Estimates, from a fitted model

For each compound: ML-estimated band gap energy [eV]; ML-estimated incompressibility [GPa]; ML-estimated Vickers hardness [HV]
K₂HoAgBr₆ is 3.89 19.4 57
Ca₀.₉Sr₀.₁ReO₃ is 1.02 174 1032
FeSeF (space group P4/nmm, No. 129) is 1.44 54 293
AlV(MoO₄)₂ is 1.30 100 994
SnPrCuS₃ is 1.56 53 219
MgSb₂F₁₂ is 6.65 22.0 190
Ba2BiAsSe5 is 1.20 37.2 135
ZrAg3SeS3 is 1.71 46.1 156
Cr₂WSe₆ is 1.03 41.4 317
CaMnH₉ is 2.84 35.7 251
Sr₂GaRu₀.₀₆Nb₀.₉₄O₆ is 3.04 165 1022
Cu₀.₈₄BiBr₀.₁₆O is 1.00 54 241
Ag₂BeGeTe₄ (space group I-4, No. 82) is 1.00 43.3 235
NiO₀.₇₅F₀.₂₅ is 3.79 169 541
Co₀.₅₂Ni₀.₄₈TiO₃ is 2.26 179 760
CsHfCuSe₃ (space group Cmcm, No. 63) is 1.08 36.0 200
Mg₀.₅₂Cu₀.₄₈O is 1.68 132 800
Pd0.99Ni0.01Pb0.94O2 is 1.11 79 367
GaSbTeO₆ is 3.94 98 772
CeAgSeO is 1.69 76 290
La₂Ag₂PtSe₆ is 0.94 64 193
BaGa₄Se₃.₅S₃.₅ is 3.11 41.2 372
K₀.₉₅Rb₀.₀₅NdS₂O₈ (space group P-1, No. 2) is 7.12 55 289
DyAgSe₂ is 1.76 56 148
Cu₆Hg₄Au₃I₁₂Br₃ is 1.67 23.4 92
Fe₀.₀₈₇Cd₁.₃₆₃In₁.₁Sn₀.₄₅O₄ is 2.68 163 673
WSOCl₈ (space group Pnma, No. 62) is 2.48 9.6 102
Tl3SbS2.96Se0.04 is 1.75 20.5 48.1
KInTe₃O₈ is 3.97 33.3 305
Tl₂Zn₃Te₃.₇Se₀.₃ is 1.36 29.2 110
Ho2Se3 is 2.01 60 276
KCl0.8F0.2 (space group Fm-3m) is 8.37 20.2 13.9